Estimates from a network trained on simulations for known or invented materials

Calculations on La9Er7S3O22 [R3m] with ML-DFT-r2SCAN yield a B_0 of 121 GPa. Calculations on VZn2Pb6O13 [P4_322, #95] with ML-DFT-r2SCAN yield a B_0 of 95 GPa. With ML-DFT-r2SCAN, we obtain for Pb(CO3)2 [I-42d] a B_0 of 46.7 GPa. Calculations on Ba2NpHfO6 [C2/m, #12] with ML-r²SCAN+U yield a B_0 of 143 GPa. Calculations on Ho5Os4Zn10 [P4/mbm, #127] with ML-DFT-r2SCAN yield a B_0 of 113 GPa. Calculations on Sr3Ir3N5 [P-1] with ML-DFT-r2SCAN yield a B_0 of 108 GPa. With ML-DFT-r2SCAN, we obtain for NaScO2 [R32, #155] a B_0 of 119 GPa. With ML-DFT-r2SCAN, we obtain for Mn5La2S8 [I4/mmm, #139] a B_0 of 69 GPa.